Surrogate-model predictions

Within estimated HSE06, a Mn atom occupying a Hf site next to Y substituting for Hf in monoclinic HfO2 [P21/c] (remark: shallow levels aren't counted) is found to have a transition level above valence band (0/-1) of 1.33 eV.